Bi₃Lu on top of a-Al₂O₃, interfacial oxygen 2 nm⁻²
functional: ML-r2SCAN
remark: a learned potential made the glass; this method failed a lab check
effective workfunction Φ_eff: 4.09 eV